1. Sr2MgAs2 (Cmc21), C on As's site, in the growth that favours it most: ML-r2SCAN+rVV10 with HSE06 band edges (remark: further charges may be stable) formation energy with the Fermi level at midgap 2.00 eV
2. Al$_{2}$GeN$_{4}$Zn (#121), vanadium at the germanium position: an ML model of the study of a defect (r2SCAN, against HSE06's band edges) (remark: further charges may be stable) defect formation enthalpy at mid-gap E$_{F}$ under the growth conditions most favourable to the defect 0.92 eV
3. K2NaAgCl4 (C2/m), Ag vacancy, in the growth that favours it most: ML-r2SCAN+rVV10 with HSE06 band edges (remark: further charges may be stable) formation energy with the Fermi level at midgap -0.39 eV
4. strontium metatantalate (#15), Ta$_{\mathrm{Sr}}$ center, in the growth limit that most favours this defect: ML-r2SCAN with HSE06 band edges (remark: further charges may be stable) formation energy with the Fermi level at midgap -1.98 eV
5. Ag$_{14}$Cu$_{2}$S$_{22}$Ti$_{7}$ (#147), Ag$_{\mathrm{i}}$ center, in the growth limit that most favours this defect: ML-r2SCAN with HSE06 band edges (remark: further charges may be stable) formation energy with the Fermi level at midgap 0.51 eV
6. N$_{3}$Sr$_{2}$Ta (#15), Ta$_{\mathrm{Sr}}$ center, in the growth limit that most favours this defect: ML-r2SCAN with HSE06 band edges (remark: further charges may be stable) formation energy with the Fermi level at midgap 0.97 eV
7. thulium(III) sulfide (#10), Tm$_{\mathrm{i}}$ center, in the growth limit that most favours this defect: ML-r2SCAN+rVV10 with HSE06 band edges (remark: further charges may be stable) formation energy with the Fermi level at midgap -1.28 eV
8. diindium pentatelluride (#9), K$_{\mathrm{i}}$ center: an ML model of the study of a defect (r2SCAN+rVV10, against HSE06's band edges) (remark: further charges may be stable) defect formation enthalpy at mid-gap E$_{F}$ under the growth conditions most favourable to the defect 1.31 eV
9. Al$_{4}$InSb$_{5}$ (#44), Ru$_{\mathrm{Al}}$ center, in the growth limit that most favours this defect: ML-r2SCAN+rVV10 with HSE06 band edges (remark: further charges may be stable) formation energy with the Fermi level at midgap 2.57 eV
10. MgZnTe2 (Pna21), F on Zn's site, in the growth that favours it most: ML-r2SCAN+rVV10 with HSE06 band edges (remark: further charges may be stable) formation energy with the Fermi level at midgap 1.24 eV
11. wurtz-stannite Cu$_{2}$MgSe$_{4}$Si, Sb$_{\mathrm{Se}}$ center, in the growth limit that most favours this defect: ML-r2SCAN with HSE06 band edges (remark: further charges may be stable) formation energy with the Fermi level at midgap 1.53 eV
12. P$_{14}$SnZn (#62), O$_{\mathrm{P}}$ center, in the growth limit that most favours this defect: ML-r2SCAN with HSE06 band edges (remark: further charges may be stable) formation energy with the Fermi level at midgap 1.73 eV
13. BeMgO$_{2}$ (#33), H$_{\mathrm{i}}$ center: an ML model of the study of a defect (r2SCAN, against HSE06's band edges) (remark: further charges may be stable) defect formation enthalpy at mid-gap E$_{F}$ under the growth conditions most favourable to the defect 1.93 eV
14. strontium orthogermanate (#70), Ga$_{\mathrm{Ge}}$ center, in the growth limit that most favours this defect: ML-r2SCAN with HSE06 band edges (remark: further charges may be stable) formation energy with the Fermi level at midgap 0.46 eV
15. SbPSe4 (P-1), interstitial Se, in the growth that favours it most: ML-r2SCAN+rVV10 with HSE06 band edges (remark: further charges may be stable) formation energy with the Fermi level at midgap 0.84 eV
16. cadmium telluride (#186), Sn$_{\mathrm{i}}$ center: an ML model of the study of a defect (r2SCAN, against HSE06's band edges) (remark: further charges may be stable) defect formation enthalpy at mid-gap E$_{F}$ under the growth conditions most favourable to the defect 1.91 eV